1. orthorhombic KBaCoO₃ [Pna2₁]: ML-r²SCAN longitudinal sound velocity 4.28 km/s
2. trigonal Y₂₁Lu₃Zr₁₆Pt₇Au [P-3m1]: ML-r²SCAN longitudinal sound velocity 3.99 km/s
3. tetragonal GaVIr₂ [P4/mmm]: ML-r²SCAN longitudinal sound velocity 5.27 km/s
4. Cs2Pb2Zr2O7 [P-3]: ML-r²SCAN longitudinal sound velocity 3.23 km/s